Ag2Y2Sr (space group P21/m)
functional: ML-r2SCAN meta-GGA
minimum unscreened ħω_p over polarizations: 1.84 eV

PtIr2Sn3In6Sc8Hf4 (space group I4mm)
functional: ML-r2SCAN meta-GGA
minimum unscreened ħω_p over polarizations: 1.28 eV

Al4CuPtCa2 (space group Amm2)
functional: ML-r2SCAN meta-GGA
minimum unscreened ħω_p over polarizations: 3.96 eV

PtPdRhFe (space group P-31m)
functional: ML-r2SCAN meta-GGA
minimum unscreened ħω_p over polarizations: 4.15 eV

Y3Ge2C (space group P-6c2)
functional: ML-r2SCAN meta-GGA
minimum unscreened ħω_p over polarizations: 1.14 eV

AgMg3Ba2 (space group R-3m)
functional: ML-r2SCAN meta-GGA
minimum unscreened ħω_p over polarizations: 3.33 eV

Al9Pd2Ca3 (space group Immm)
functional: ML-r2SCAN meta-GGA
minimum unscreened ħω_p over polarizations: 3.34 eV

IrAu11Sr (space group C2/m)
functional: ML-r2SCAN meta-GGA
minimum unscreened ħω_p over polarizations: 3.65 eV